Estimates from a network trained on simulations for known or invented materials:

According to ML-r²SCAN, the crystalline RhW–ZrO₂ interface, with 7 O/nm² at the interface (remark: a learned potential made the glass; this method failed a lab check) has an effective gate work function φ_m,eff of 5.0 eV.